A fitted model's guesses for known or invented materials (not first-principles results)

[ML-r2SCAN meta-GGA] Hg5In2S8 (I-4m2): predicted band-gap deformation potential dE_g/d ln V = -1.42 eV
[ML-r2SCAN meta-GGA] Li2RuF6 (P4/mnc): predicted band-gap deformation potential dE_g/d ln V = 0.08 eV
[ML-r²SCAN+rVV10] C11H12CoN2Al4 (P-1): predicted band-gap deformation potential dE_g/d ln V = 0.22 eV
[ML-r2SCAN meta-GGA] KMg3(HPO4)2(PO4) (C2/c): predicted band-gap deformation potential dE_g/d ln V = -7.01 eV
[ML-r²SCAN+rVV10] Hf6H10CuN8O6 (P-1): predicted band-gap deformation potential dE_g/d ln V = 0.72 eV
[ML-r2SCAN meta-GGA] Sr2RuSO8 (C2/m): predicted band-gap deformation potential dE_g/d ln V = 0.10 eV
[ML-r²SCAN+U+rVV10] CsCr3O2F12 (R-3): predicted band-gap deformation potential dE_g/d ln V = 0.15 eV
[ML-r²SCAN+U] Mg15Mn4FeO20 (P-43m): predicted band-gap deformation potential dE_g/d ln V = -3.24 eV
[ML-r²SCAN+rVV10] CaSb2F8 (C2/m): predicted band-gap deformation potential dE_g/d ln V = 0.88 eV
[ML-r²SCAN+rVV10] HgZn2S3 (Cc): predicted band-gap deformation potential dE_g/d ln V = -2.94 eV
[ML-r²SCAN+rVV10] C10H12ZnN4O4 (P-1): predicted band-gap deformation potential dE_g/d ln V = 1.07 eV
[ML-r2SCAN meta-GGA] CaSnO3 (Imma): predicted band-gap deformation potential dE_g/d ln V = -10.29 eV
[ML-r²SCAN+U] Na2MnTeO6 (I-4c2): predicted band-gap deformation potential dE_g/d ln V = -3.41 eV
[ML-r2SCAN meta-GGA] RbGaO4 (Pnma): predicted band-gap deformation potential dE_g/d ln V = -1.36 eV
[ML-r²SCAN+rVV10] Li3LaNbP3Xe9F43 (P2_1): predicted band-gap deformation potential dE_g/d ln V = 0.30 eV
[ML-r²SCAN+U] La2CaCoO6 (R-3): predicted band-gap deformation potential dE_g/d ln V = 0.19 eV
[ML-r²SCAN+rVV10] ZrTiAl8H32 (P21/c): predicted band-gap deformation potential dE_g/d ln V = 1.27 eV
[ML-r²SCAN+rVV10] (H3Se)CdCl3 (Pnma): predicted band-gap deformation potential dE_g/d ln V = 0.19 eV
[ML-r2SCAN meta-GGA] KLa2Cu3Se5 (Cmcm): predicted band-gap deformation potential dE_g/d ln V = 1.39 eV
[ML-r²SCAN+U] Sr3NiRu2O9 (P-3m1): predicted band-gap deformation potential dE_g/d ln V = 0.92 eV
[ML-r2SCAN meta-GGA] SrPdO2 (C2/m): predicted band-gap deformation potential dE_g/d ln V = -0.66 eV
[ML-r2SCAN meta-GGA] Fr3CsAu4F16 (P31c): predicted band-gap deformation potential dE_g/d ln V = 0.52 eV
[ML-r²SCAN+U+rVV10] MnVSNO8 (P21/m): predicted band-gap deformation potential dE_g/d ln V = 0.80 eV
[ML-r2SCAN meta-GGA] Ac2Se2S (Cmcm): predicted band-gap deformation potential dE_g/d ln V = 2.67 eV